1. hexagonal La₃Mg₃CuAuZn in P-6: ML-r²SCAN stiffness matrix element C33 67 GPa
2. tetragonal LaSc₂BiGe in I4mm: ML-r²SCAN stiffness matrix element C33 116 GPa
3. orthorhombic Sc₄SnAsN in Cmcm: ML-r²SCAN stiffness matrix element C33 193 GPa
4. monoclinic Nd₂TeCl₄ in C2/c: ML-r²SCAN stiffness matrix element C33 91 GPa
5. CoFe6Sb in P4/mmm: ML-r²SCAN stiffness matrix element C33 206 GPa
6. monoclinic Sr₆Sb₂AsN in P2₁/c: ML-r²SCAN+rVV10 stiffness matrix element C33 66 GPa
7. Ca2MgZn4Ge3 in P4mm: ML-r²SCAN stiffness matrix element C33 129 GPa
8. tetragonal Hf₂Zr₃Ta₅As₃P₂ in I4/mmm: ML-r²SCAN stiffness matrix element C33 285 GPa
9. Li2Al4Te7 in C2: ML-r²SCAN stiffness matrix element C33 51 GPa
10. monoclinic Mg₃InN₃ in P2₁/c: ML-r²SCAN stiffness matrix element C33 198 GPa
11. tetragonal YMnCuSi₂ in I-4m2: ML-r²SCAN stiffness matrix element C33 206 GPa
12. rhombohedral YBi(AcO₃)₂ in R-3: ML-r²SCAN stiffness matrix element C33 169 GPa
13. tetragonal CaTlSeF in P4/nmm: ML-r²SCAN stiffness matrix element C33 54 GPa
14. Sr3ScRh2O9 in P-3m1: ML-r²SCAN stiffness matrix element C33 283 GPa
15. orthorhombic CsNd₂Ag₃O₅ in Cmcm: ML-r²SCAN+rVV10 stiffness matrix element C33 135 GPa
16. orthorhombic Nd₅AlCuSb₄ in P2₁2₁2₁: ML-r²SCAN+rVV10 stiffness matrix element C33 118 GPa